Task: estimate the ML-r²SCAN result for HfTi2VGe2C2 (C2/m).
Answer: bulk modulus 169 GPa

Task: estimate the ML-r2SCAN+D4 result for TiSn7O8(SO4)8 (P-1).
Answer: bulk modulus 42.7 GPa

Task: estimate the ML-r²SCAN result for MgSiO3 (R3c).
Answer: bulk modulus 235 GPa

Q: What does ML-r2SCAN+rVV10 give for Ca6Hf6Ga4SiNiTe4 (P-1)?
A: The bulk modulus is 64 GPa.

Task: estimate the ML-r²SCAN result for Pd8Au2Se (Imm2).
Answer: bulk modulus 159 GPa

Q: What does ML-r²SCAN give for NaNb8Ag3Se16 (Cm)?
A: The bulk modulus is 54 GPa.

Task: estimate the ML-r2SCAN+rVV10 result for AcScCClF (P2).
Answer: bulk modulus 71 GPa

Q: What does ML-r²SCAN give for W8TcSi (P4mm)?
A: The bulk modulus is 307 GPa.

Q: What does ML-r2SCAN+rVV10 give for CHN5O2 (P21)?
A: The bulk modulus is 16.0 GPa.

Task: estimate the ML-r²SCAN result for Mn2Co4NiSiB2 (P4/mbm).
Answer: bulk modulus 225 GPa

Q: What does ML-r2SCAN+U give for CaNdNiNbO6 (P21)?
A: The bulk modulus is 166 GPa.

Q: What does ML-r²SCAN give for NaSbS2 (Pnma)?
A: The bulk modulus is 24.1 GPa.

Q: What does ML-PBEsol give for Sr3MgAl (P213)?
A: The bulk modulus is 20.5 GPa.

Task: estimate the ML-r²SCAN result for Mg5IrSn (P4/mmm).
Answer: bulk modulus 60 GPa

Task: estimate the ML-r²SCAN result for CaLaCuGeSi2 (I-4).
Answer: bulk modulus 77 GPa

Task: estimate the ML-r²SCAN result for TlRh4S8 (P6/m).
Answer: bulk modulus 53 GPa

Q: What does ML-r²SCAN give for ordered Mg0.5Cd0.5Sb (P212121)?
A: The bulk modulus is 42.2 GPa.

Q: What does ML-r²SCAN give for TbZn5InSbAs4Rh10 (P1)?
A: The bulk modulus is 156 GPa.

Task: estimate the ML-r²SCAN result for MgAgHg (I4mm).
Answer: bulk modulus 70 GPa

Task: estimate the ML-r2SCAN+rVV10 result for LaGe2 (lanthanum digermanide) (R-3m).
Answer: bulk modulus 70 GPa

Task: estimate the ML-r2SCAN+U result for ScGa2GeBO8 (P-1).
Answer: bulk modulus 192 GPa

Task: estimate the ML-r²SCAN result for Sc3Se2S (Immm).
Answer: bulk modulus 92 GPa

Q: What does ML-r²SCAN give for Zn15Zr16O45(TeO3) (P1)?
A: The bulk modulus is 165 GPa.

Q: What does ML-r2SCAN+rVV10 give for C12H13ClO4 (P-1)?
A: The bulk modulus is 13.1 GPa.